Estimated by a model fitted to DFT

Compound & Space group & Case & Theory & Remark & Result \\
\hline
α-quartz germanium dioxide & - & selenium–vacancy pair moving on the oxygen sublattice, q=+2 & ML-estimated HSE06 & - & migration barrier 2.99 eV \\
hafnium oxide (HfO$_{2}$) & Pca2$_{1}$ & lanthanum replacing hafnium neighboring interstitial lithium (La$_{Hf}$–Li$_{i}$) & ML-estimated HSE06 & - & binding energy of the complex for (La$_{Hf}$-Li$_{i}$)$^{3-}$ from La$_{Hf}^{-}$ + Li$_{i}^{2-}$ (> 0 is attractive) 0.35 eV \\
cuprous oxide (Cu$_{2}$O) & Pn$\bar{3}$m & phosphorus replacing copper neighboring sulfur replacing oxygen (P$_{Cu}$–S$_{O}$) & estimated HSE06 & - & binding energy of the complex for (P$_{Cu}$-S$_{O}$)$^{0}$ from P$_{Cu}^{0}$ + S$_{O}^{0}$ (> 0 is attractive) 0.22 eV \\
wurtzite gallium nitride & - & fluorine replacing nitrogen neighboring tungsten replacing gallium (F$_{N}$–W$_{Ga}$) & surrogate HSE06 & - & binding energy of the complex for (F$_{N}$-W$_{Ga}$)$^{2+}$ from F$_{N}^{+}$ + W$_{Ga}^{+}$ (> 0 is attractive) 0.54 eV \\
hexagonal La2O3 & P-3m1 & Zr on La's site next to interstitial Fe & ML-HSE06 & shallow levels aren't counted & transition level (4+/3+) above E$_{v}$ 1.5 eV \\
beta-gallium oxide & - & tantalum replacing gallium neighboring interstitial cobalt (Ta$_{Ga}$–Co$_{i}$) & surrogate HSE06 & - & binding energy of the complex for Fermi level at the conduction band minimum (> 0 is attractive) 0.18 eV \\
zinc-blende GaAs & F-43m & Be on Ga's site next to F on As's site & ML-predicted HSE06 & - & binding energy of the complex for (Be$_{Ga}$-F$_{As}$)$^{+}$ from Be$_{Ga}^{-}$ + F$_{As}^{2+}$ (> 0 is attractive) 1 eV \\
alpha-alumina & R$\bar{3}$c & molybdenum replacing aluminum neighboring zinc replacing aluminum (Mo$_{Al}$–Zn$_{Al}$) & ML-estimated HSE06 & shallow levels aren't counted & double donor level (2+/+) below E$_{c}$ 6.04 eV \\
α-quartz silica & P3$_{2}$21 & boron replacing silicon neighboring gallium replacing oxygen (B$_{Si}$–Ga$_{O}$) & surrogate HSE06 & shallow levels aren't counted & donor level (+/0) above E$_{v}$ 3.42 eV \\
beta-silicon nitride & - & lithium replacing silicon neighboring selenium replacing nitrogen (Li$_{Si}$–Se$_{N}$) & ML-estimated HSE06 & shallow levels aren't counted & acceptor level (0/−) above E$_{v}$ 1.81 eV \\
orthorhombic disilicon dinitride oxide & - & interstitial titanium (Ti$_{i}$) diffusion, q=0 & ML-predicted r²SCAN & - & migration barrier 0.7 eV \\
2H-tungsten diselenide & - & nitrogen replacing selenium neighboring interstitial chromium (N$_{Se}$–Cr$_{i}$) & ML-estimated HSE06 & - & binding energy of the complex for Fermi level in the middle of the gap (> 0 is attractive) 1.33 eV \\